Estimated by a model fitted to DFT

compound, functional, remark, work of separation [J/m^2]
film of CoSi2(111) on TeO2(110), ML-r2SCAN+rVV10, this method failed a lab check: work of separation, 1.8
Pm-3m TaIr3(100) on P63/mcm Hf5Ge3(10-10), ML-r2SCAN+rVV10, -, 5.67
film of PbTe(111) on BaSnO3(110), ML-r2SCAN+rVV10, -, 0.49
film of Nb(111) on NiAl(111), ML-r2SCAN+rVV10, -, 3.91